Approximate values: calculated results with some random noise added.

With exchange and correlation described by approximate DFT-HSE06, the complex binding energy for neutral defects (> 0 is attractive) for the C_O–Zr_Ga center in monoclinic Ga₂O₃ is about 0.6 eV.
System: As for Si in the film (site 8, with 7 Ti and 1 Si as neighbours) at a contact of amorphous Ti0.50Si0.50 on Si, sample 1; functional: approximate HSE06 + spin-orbit coupling; electron injection barrier shift: -0.20 eV.
Approximate r2SCAN+rVV10 with HSE06 band edges predicts the conduction-band offset (SrNb₆O₁₆ minus MnSe) for the SrNb₆O₁₆ (010) [Amm2]/MnSe (100) [Fm-3m] interface to be -2.40 eV.
This section concerns NdTe (100) [Fm-3m] on MoSe₂ (0001) [P6₃/mmc] (remark: this method failed a lab check: work of separation), whose ideal work of separation in approximate r2SCAN+rVV10 is about 0.93 J m-2.
In this work, the 3D migration energy E_m (upper bound) for S hopping between interstitial positions in rhombohedral YOF (q=-2) (remark: In r2SCAN a form with the displaced host atom further from the guest, or the host further rearranged, lies up to 0.2 eV below the lowest compact form) at the approximate DFT-r2SCAN level is 2.59 eV.
Note on interstitial H next to interstitial H in HfO2 (Pca21): metastable (+/0) thermodynamic transition level above the valence band edge with approximate DFT-HSE06 is about 2.70 eV.
For the point defect O_F in CaF₂ (No. 225), the approximate PBE0 (0/-) thermodynamic transition level above the valence band edge is about 4.32 eV.
Note that the approximate DFT-r2SCAN solute-vacancy binding energy (positive = attractive) for the Al–vacancy pair moving on the Au sublattice in fcc Au is 0.12 eV.
Checked the approximate PBE0 complex binding energy for (Mg_B–V_N)⁺ formed from Mg_B⁰ + V_N⁺ (> 0 is attractive) for the Mg_B–V_N center in h-BN and got about 3.83 eV.
Our approximate r2SCAN+rVV10 estimate of the W_sep for bilayer LiInI₄O₁₂ is about 0.49 J m-2.
Here the Schottky barrier to the conduction band for P-62m TaN(10-10) on Pnma Li3PO4(100) (remark: this method failed a lab check: a barrier's change between two metals on one substrate) is given by approximate r2SCAN+rVV10 with HSE06 band edges as about 2.8 eV.
For Si on Ga's site next to Sn on Ga's site in wurtzite GaN (P63mc), we find the approximate DFT-r2SCAN minimum computed energy of the pair at 4.5 Å relative to the pair at its shortest separation (total charge +2) to be about -0.20 eV.
Using approximate DFT-r2SCAN, we find that the solute-vacancy binding energy (positive = attractive) for the Cr–vacancy pair moving on the Al sublattice in fcc Al (remark: The lowest form has the vacancy as far from the guest as the definition allows, so they may repel, and be kept together only by the definition) is about 0.11 eV.
Checked the approximate DFT-r2SCAN (3-/4-) thermodynamic transition level above the valence band edge for the C_Al–Ti_Al center in alpha-Al₂O₃ (remark: C_Al–Ti_Al(-3) has rearranged away from the named sites; C_Al–Ti_Al(-4) has rearranged away from the named sites; the host may rearrange around C_Al–Ti_Al(-4)) and got 5.7 eV.
